Neural-network predictions for known or invented materials (not simulated directly).

Cu4Fe2WCrO12 [C2, No. 5] was studied in ML-r²SCAN+U shifted to the HSE06 gap, where its real refractive index (589 nm) equals 2.95.